Machine-learning estimates for known or invented materials (not simulated directly).

| Compound | Space group | System | Method | Remark | Result |
|---|---|---|---|---|---|
| Ta8Cr3InRu18 | P4mm | - | ML-DFT (r2SCAN) | - | estimated electronic band gap 0.00 eV |
| Zr2Pd on 6H-SiC(0001) | - | - | ML-DFT (r2SCAN) | - | specific interface energy γi 1.03 J/m2 |
| barium tritelluride | P-421m | substitutional chlorine on the tellurium site | ML-hybrid DFT (HSE06) | further charges may be stable | (+1/0) thermodynamic transition level above the valence band edge 0.85 eV |
| (110)-oriented Bi1 P1 S3 surface | F-43m | - | ML-r²SCAN+rVV10 | - | E_vac − E_VBM 5.79 eV |
| SrSnO3/Na0.5Ag0.5TaO3 on SrSnO3(001) | - | - | an ML model of a dielectric-dependent hybrid + spin-orbit coupling | this method failed a lab check | valence-band edge of the first layer above that of the second layer -0.99 eV |
| Al2 Hf6 Ni1 | P-62m | - | ML-DFT (r2SCAN) | - | plasma energy ħω_p 3.96 eV |
| monolayer MoSi2N4/NbN(100) interface | - | - | ML-r²SCAN+rVV10 | - | energy per unit area to separate the interface into unrelaxed slabs 0.66 J/m2 |
| Ca1 N1 O1 Rh1 | Pca21 | - | ML-r²SCAN+D4 | - | estimated electronic band gap 0.21 eV |
| Ba2HOI | C2/m | (100) surface | ML-DFT (r2SCAN) | - | E_surf 0.25 J/m2 |
| amorphous In49Zn45Ga6 oxide | - | - | ML-r²SCAN+rVV10 | a learned potential made the glass | formation energy relative to the pure elements -1.70 eV/atom |
| Ga12 Rh1 Y4 | Im-3m | - | ML-hybrid DFT (HSE06) | - | estimated electronic band gap 0.00 eV |
| GaAs1−xSbx (x = 0.75)/InP interface (substrate: GaP0.375Sb0.625(001)) | - | - | ML-HSE06 + spin-orbit coupling | this method failed a lab check | conduction-band edge of the second layer above that of the first layer -0.32 eV |